Approximate values from a learned model for possibly hypothetical materials

| crystal | symmetry | functional | remark | result |
|---|---|---|---|---|
| glassy Ti$_{0.67}$B$_{0.2}$Al$_{0.13}$O$_{1.84}$ | - | ML-r2SCAN | a learned potential made the glass | zero-frequency dielectric constant 19.5 |
| NaSr4MgGaBr14 | Cm | ML-HSE06 | - | estimated E$_{g}$ 3.69 eV |